Task: estimate the ML-r²SCAN result for Dy1 Na1 S2 (space group R-3m) (remark: without LO-TO splitting).
Answer: top zone-centre optical mode 277 cm⁻¹

Task: estimate the ML-r2SCAN+rVV10 result for Ba2 I1 O4 P1 (space group P2_1) (remark: without LO-TO splitting).
Answer: top zone-centre optical mode 1089 cm⁻¹

Task: estimate the ML-HSE result for V2O5 (space group C2/c) (remark: without LO-TO splitting).
Answer: top zone-centre optical mode 1007 cm⁻¹

Task: estimate the ML-r²SCAN result for HoMg5Sc5 (space group Fm-3m) (remark: without LO-TO splitting).
Answer: top zone-centre optical mode 261 cm⁻¹

Q: What does ML-r²SCAN give for O6 Rb1 Ru1 Te1 (space group P-31c) (remark: without LO-TO splitting)?
A: The top zone-centre optical mode is 698 cm⁻¹.

Q: What does ML-r²SCAN give for ThMgZr3Mn3Si5 (space group P-62m) (remark: without LO-TO splitting)?
A: The top zone-centre optical mode is 399 cm⁻¹.

Q: What does ML-r²SCAN give for Bi3 Mn1 O8 (space group I-4m2) (remark: without LO-TO splitting)?
A: The top zone-centre optical mode is 778 cm⁻¹.

Q: What does ML-r²SCAN give for Ho2 O5 Ti1 (space group Pnma) (remark: without LO-TO splitting)?
A: The top zone-centre optical mode is 851 cm⁻¹.

Q: What does ML-r2SCAN+U give for Al1 Cr3 Ga1 Nb3 O15 (space group C2/c) (remark: without LO-TO splitting)?
A: The top zone-centre optical mode is 858 cm⁻¹.

Task: estimate the ML-r2SCAN+rVV10 result for Cs2Te (space group Fm-3m) (remark: without LO-TO splitting).
Answer: top zone-centre optical mode 105 cm⁻¹

Q: What does ML-HSE give for Cd2 O13 P4 Pb1 (space group C2/m) (remark: without LO-TO splitting)?
A: The top zone-centre optical mode is 1255 cm⁻¹.

Task: estimate the ML-r2SCAN+rVV10 result for Cd2 O2 S1 Se1 Sr2 (space group P-1) (remark: without LO-TO splitting).
Answer: top zone-centre optical mode 524 cm⁻¹

Q: What does ML-r2SCANh give for GeC4S3 (space group P-62m) (remark: without LO-TO splitting)?
A: The top zone-centre optical mode is 1664 cm⁻¹.

Q: What does ML-r2SCAN+U give for Co1 O9 Pt2 Sr4 (space group P2_1) (remark: without LO-TO splitting)?
A: The top zone-centre optical mode is 668 cm⁻¹.

Task: estimate the ML-r²SCAN result for Ba2 Br1 F2 H3 Sr1 (space group P1) (remark: without LO-TO splitting).
Answer: top zone-centre optical mode 943 cm⁻¹

Task: estimate the ML-r2SCAN+rVV10 result for K1 P2 Rb1 Zn2 (space group P-3m1) (remark: without LO-TO splitting).
Answer: top zone-centre optical mode 318 cm⁻¹